# Machine-learning estimates (not calculations)

cubic Ca(111) on a trigonal Pr<sub>2</sub>O<sub>2</sub>Se(01-11) substrate
functional: ML-r²SCAN+rVV10
remark: this method failed a lab check
work of separation W<sub>sep</sub>: 0.9 J m⁻²

cubic ScPd<sub>3</sub>(110) on an orthorhombic Ba<sub>2</sub>ZnSb<sub>2</sub>(110) substrate
functional: ML-r²SCAN+rVV10
remark: this method failed a lab check
work of separation W<sub>sep</sub>: 1.9 J m⁻²

Fm-3m Cu(110) on Fm-3m LiCl(100)
functional: ML-r²SCAN+rVV10
remark: this method failed a lab check
work of separation W<sub>sep</sub>: 0.5 J m⁻²

P63/mmc WB2(0001) on Fm-3m HfO2(110)
functional: ML-r²SCAN+rVV10
remark: this method failed a lab check
work of separation W<sub>sep</sub>: 2.2 J m⁻²

Pnma TiSi(210) on P-3m1 AgScSe2(10-12)
functional: ML-r²SCAN+rVV10
remark: this method failed a lab check
work of separation W<sub>sep</sub>: 1.2 J m⁻²

tetragonal ZnF<sub>2</sub>(100) on a body-centered cubic W(110) substrate
functional: ML-r²SCAN+rVV10
remark: this method failed a lab check
work of separation W<sub>sep</sub>: 2.1 J m⁻²

P63/mmc WS2(0001) on P63/mmc Ru(0001)
functional: ML-r²SCAN+rVV10
remark: this method failed a lab check
work of separation W<sub>sep</sub>: 1.5 J m⁻²

P4/mmm CoPt(101) on Pnma SrZnO2(101)
functional: ML-r²SCAN+rVV10
remark: this method failed a lab check
work of separation W<sub>sep</sub>: 1.3 J m⁻²

tetragonal BaSe<sub>3</sub>(100) on a tetragonal InGaAs<sub>2</sub>(100) [zincblende (110)] substrate
functional: ML-r²SCAN+rVV10
remark: this method failed a lab check
work of separation W<sub>sep</sub>: 0.7 J m⁻²

orthorhombic SrGd<sub>2</sub>O<sub>4</sub>(001) on a rhombohedral Bi<sub>2</sub>Te<sub>3</sub>(0001) substrate
functional: ML-r²SCAN+rVV10
remark: this method failed a lab check
work of separation W<sub>sep</sub>: 0.4 J m⁻²

P63/mmc Ti2AlC(0001) on P-6m2 NbN(10-10)
functional: ML-r²SCAN+rVV10
remark: this method failed a lab check
work of separation W<sub>sep</sub>: 4.7 J m⁻²

trigonal MgO<sub>2</sub>H<sub>2</sub>(0001) on a monoclinic InGa<sub>3</sub>N<sub>4</sub>(010) [wurtzite (11-20)] substrate
functional: ML-r²SCAN+rVV10
remark: this method failed a lab check
work of separation W<sub>sep</sub>: 0.8 J m⁻²

Pnnm FeP2(010) on Pm-3m BaSnO3(110), fit 2
functional: ML-r²SCAN+rVV10
remark: this method failed a lab check
work of separation W<sub>sep</sub>: 1.8 J m⁻²

orthorhombic NiSi(111) on a cubic BaSnO<sub>3</sub>(100) substrate
functional: ML-r²SCAN+rVV10
remark: this method failed a lab check
work of separation W<sub>sep</sub>: 2.4 J m⁻²

tetragonal InGaSb<sub>2</sub>(100) [zincblende (110)] on a rhombohedral Bi<sub>2</sub>Te<sub>3</sub>(0001) substrate, lattice match 2
functional: ML-r²SCAN+rVV10
remark: this method failed a lab check
work of separation W<sub>sep</sub>: 0.3 J m⁻²

F-43m ZnS(110) on P4/ncc Sr3SiO5(101)
functional: ML-r²SCAN+rVV10
remark: this method failed a lab check
work of separation W<sub>sep</sub>: 1.2 J m⁻²

I4/mmm Na2HgO2(001) on Fm-3m SrS(100)
functional: ML-r²SCAN+rVV10
remark: this method failed a lab check
work of separation W<sub>sep</sub>: 0.5 J m⁻²

Pnma NiGe(101) on Cmc21 Al4CO4(110)
functional: ML-r²SCAN+rVV10
remark: this method failed a lab check
work of separation W<sub>sep</sub>: 1.1 J m⁻²

Pmmn Ag3Sn(100) on P-31m CaSb2O6(10-11)
functional: ML-r²SCAN+rVV10
remark: this method failed a lab check
work of separation W<sub>sep</sub>: 1.0 J m⁻²

hexagonal TaB<sub>2</sub>(10-11) on a rhombohedral KErTe<sub>2</sub>(10-14) substrate
functional: ML-r²SCAN+rVV10
remark: this method failed a lab check
work of separation W<sub>sep</sub>: 0.9 J m⁻²

cubic NbRuSb(100) on an orthorhombic PtF<sub>4</sub>(100) substrate
functional: ML-r²SCAN+rVV10
remark: this method failed a lab check
work of separation W<sub>sep</sub>: 3.8 J m⁻²

tetragonal HfSiS(001) on an orthorhombic Ba<sub>2</sub>ZnBi<sub>2</sub>(010) substrate
functional: ML-r²SCAN+rVV10
remark: this method failed a lab check
work of separation W<sub>sep</sub>: 0.6 J m⁻²

β-Co(111) on a layered LiNbO<sub>2</sub>(0001) substrate
functional: ML-r²SCAN+rVV10
remark: this method failed a lab check
work of separation W<sub>sep</sub>: 1.0 J m⁻²

cubic TiN(100) on a hexagonal Ta<sub>4</sub>AlC<sub>3</sub>(0001) substrate, lattice match 2
functional: ML-r²SCAN+rVV10
remark: this method failed a lab check
work of separation W<sub>sep</sub>: 2.7 J m⁻²

cubic BaSnO<sub>3</sub>(110) on a cubic BeS(110) substrate
functional: ML-r²SCAN+rVV10
remark: this method failed a lab check
work of separation W<sub>sep</sub>: 1.4 J m⁻²

tetragonal MoSi<sub>2</sub>(110) on a rhombohedral Bi<sub>3</sub>Se<sub>4</sub>(0001) substrate
functional: ML-r²SCAN+rVV10
remark: this method failed a lab check
work of separation W<sub>sep</sub>: 1.2 J m⁻²

cubic RuTe<sub>2</sub>(100) on a chalcopyrite AgInTe<sub>2</sub>(001) substrate
functional: ML-r²SCAN+rVV10
remark: this method failed a lab check
work of separation W<sub>sep</sub>: 0.9 J m⁻²

cubic SrF<sub>2</sub>(110) on a monoclinic Ta<sub>2</sub>O<sub>5</sub>(100) substrate
functional: ML-r²SCAN+rVV10
remark: this method failed a lab check
work of separation W<sub>sep</sub>: 0.8 J m⁻²

hexagonal NbSi<sub>2</sub>(0001) on a hexagonal NbAu<sub>2</sub>(11-20) substrate, lattice match 2
functional: ML-r²SCAN+rVV10
remark: this method failed a lab check
work of separation W<sub>sep</sub>: 4.0 J m⁻²

face-centered cubic Au(110) on a hexagonal BeO(0001)A substrate
functional: ML-r²SCAN+rVV10
remark: this method failed a lab check
work of separation W<sub>sep</sub>: 0.9 J m⁻²

rhombohedral CaPtF<sub>6</sub>(01-12) on a rhombohedral MgAl<sub>2</sub>Se<sub>4</sub>(0001) substrate
functional: ML-r²SCAN+rVV10
remark: this method failed a lab check
work of separation W<sub>sep</sub>: 0.2 J m⁻²

D019 Ti<sub>3</sub>Al(20-21) on an orthorhombic Au<sub>2</sub>O<sub>3</sub>(110) substrate
functional: ML-r²SCAN+rVV10
remark: this method failed a lab check
work of separation W<sub>sep</sub>: 7.0 J m⁻²